Predictions of a model fitted to DFT (not first-principles results)

With ML-r2SCAN+rVV10 with HSE06 band edges, we obtain for I41/amd Mg2NF(001) on Pnma LaScO3(111), fit 2 a valence band offset of Mg₂NF with respect to LaScO₃ of 1.7 eV.
With ML-r2SCAN+rVV10 with HSE06 band edges, we obtain for R-3 ZnTiO3(0001) on Fm-3m SrS(100) a valence band offset of ZnTiO₃ with respect to SrS of -1.8 eV.
With ML-r2SCAN+rVV10 with HSE06 band edges, we obtain for PtS₂ (0001) grown on SiO₂ (100) (I-42d) a valence band offset of PtS₂ with respect to SiO₂ of 3.9 eV.
With ML-r2SCAN+rVV10 with HSE06 band edges, we obtain for CaF₂ (111) grown on HfS₂ (0001) a valence band offset of CaF₂ with respect to HfS₂ of -2.7 eV.
With ML-r2SCAN+rVV10 with HSE06 band edges, we obtain for NaCl (110) grown on MgO (100) a valence band offset of NaCl with respect to MgO of -1.2 eV.
With ML-r2SCAN+rVV10 with HSE06 band edges, we obtain for K₃Bi (10-10) grown on InVO₄ (011) a valence band offset of K₃Bi with respect to InVO₄ of 3.8 eV.
Calculations on SrMg₂Bi₂ (0001) grown on LaOBr (001), fit 2 with ML-r2SCAN+rVV10 with HSE06 band edges yield a valence band offset of SrMg₂Bi₂ with respect to LaOBr of 4.5 eV.
With ML-r2SCAN+rVV10 with HSE06 band edges, we obtain for rhombohedral InSe (0001) grown on CuInS₂ (101) a valence band offset of InSe with respect to CuInS₂ of 0.1 eV.
Calculations on hexagonal CdS (10-10) grown on ScPdSb (100) with ML-r2SCAN+rVV10 with HSE06 band edges yield a valence band offset of CdS with respect to ScPdSb of -2.2 eV.
With ML-r2SCAN+rVV10 with HSE06 band edges, we obtain for cubic ZnS (100) grown on RhF₃ (01-12) a valence band offset of ZnS with respect to RhF₃ of 0.7 eV.
With ML-r2SCAN+rVV10 with HSE06 band edges, we obtain for KMgF₃ (100) grown on GeS (001) a valence band offset of KMgF₃ with respect to GeS of -4.0 eV.
Calculations on R-3m KYS2(10-14) on C2/c GdNbO4(010) with ML-r2SCAN+rVV10 with HSE06 band edges (remark: 4f levels left out) yield a valence band offset of KYS₂ with respect to GdNbO₄ of 2.6 eV.
Calculations on P-4m2 HgCdTe2(100) [zincblende (110)] on P63/mmc BN(0001), fit 2 with ML-r2SCAN+rVV10 with HSE06 band edges yield a valence band offset of HgCdTe₂ with respect to BN of 1.6 eV.
Calculations on Ag₂GeS₃ (100) grown on Ge (111) with ML-r2SCAN+rVV10 with HSE06 band edges yield a valence band offset of Ag₂GeS₃ with respect to Ge of -1.2 eV.
Calculations on Fm-3m BaF2(110) on Pm-3m LaAlO3(110) with ML-r2SCAN+rVV10 with HSE06 band edges yield a valence band offset of BaF₂ with respect to LaAlO₃ of -3.1 eV.
Calculations on Ba₂PbO₄ (001) grown on BiSe₂ (100) with ML-r2SCAN+rVV10 with HSE06 band edges yield a valence band offset of Ba₂PbO₄ with respect to BiSe₂ of -1.6 eV.
Calculations on AlF₃ (10-11) grown on InGa₃N₄ (010) [wurtzite (11-20)] with ML-r2SCAN+rVV10 with HSE06 band edges yield a valence band offset of AlF₃ with respect to InGa₃N₄ of -4.9 eV.
Calculations on Li₂S (111) grown on PtS (101) with ML-r2SCAN+rVV10 with HSE06 band edges yield a valence band offset of Li₂S with respect to PtS of -1.3 eV.
With ML-r2SCAN+rVV10 with HSE06 band edges, we obtain for SrS (100) grown on CsPbF₃ (100) a valence band offset of SrS with respect to CsPbF₃ of 0.3 eV.
With ML-r2SCAN+rVV10 with HSE06 band edges, we obtain for Cu₂CdSnS₄ (001) grown on CaGeN₂ (110) a valence band offset of Cu₂CdSnS₄ with respect to CaGeN₂ of 0.6 eV.
With ML-r2SCAN+rVV10 with HSE06 band edges, we obtain for I4/mcm CsN3(101) on F-43m GaAs(110) a valence band offset of CsN₃ with respect to GaAs of -2.4 eV.
Calculations on Bi₂O₂Te (101) grown on hexagonal MoTe₂ (0001) with ML-r2SCAN+rVV10 with HSE06 band edges yield a valence band offset of Bi₂O₂Te with respect to MoTe₂ of 0.7 eV.
Calculations on P4/mbm RbAlF4(001) on R-3c Al2O3(01-12) with ML-r2SCAN+rVV10 with HSE06 band edges yield a valence band offset of RbAlF₄ with respect to Al₂O₃ of 0.0 eV.
With ML-r2SCAN+rVV10 with HSE06 band edges, we obtain for AlInP₂ (001) [zincblende (100)] grown on SrSnO₃ (010) a valence band offset of AlInP₂ with respect to SrSnO₃ of 1.6 eV.
With ML-r2SCAN+rVV10 with HSE06 band edges, we obtain for MgBe₂N₂ (10-11) grown on orthorhombic SrZrO₃ (010) a valence band offset of MgBe₂N₂ with respect to SrZrO₃ of 2.2 eV.
Calculations on SrGeTeO₆ (11-20) grown on trigonal SiO₂ (10-11), fit 3 with ML-r2SCAN+rVV10 with HSE06 band edges yield a valence band offset of SrGeTeO₆ with respect to SiO₂ of 0.1 eV.
With ML-r2SCAN+rVV10 with HSE06 band edges, we obtain for rhombohedral LaAlO₃ (10-14) grown on Ba₃V₂O₈ (01-12) a valence band offset of LaAlO₃ with respect to Ba₃V₂O₈ of 0.6 eV.
Calculations on K₂SiF₆ (110) grown on ZnSiO₃ (110) with ML-r2SCAN+rVV10 with HSE06 band edges yield a valence band offset of K₂SiF₆ with respect to ZnSiO₃ of -2.3 eV.
With ML-r2SCAN+rVV10 with HSE06 band edges, we obtain for Sb₂Te₂Se (0001) grown on Li₂O (111) a valence band offset of Sb₂Te₂Se with respect to Li₂O of 0.8 eV.
With ML-r2SCAN+rVV10 with HSE06 band edges, we obtain for F-43m LiZnP(110) on Pm-3m LaAlO3(110) a valence band offset of LiZnP with respect to LaAlO₃ of 3.5 eV.
With ML-r2SCAN+rVV10 with HSE06 band edges, we obtain for ZnV₂O₆ (201) grown on CaAgP (10-10) a valence band offset of ZnV₂O₆ with respect to CaAgP of -3.4 eV.
Calculations on YCuS₂ (101) grown on MgSb₂O₆ (100) with ML-r2SCAN+rVV10 with HSE06 band edges yield a valence band offset of YCuS₂ with respect to MgSb₂O₆ of 2.7 eV.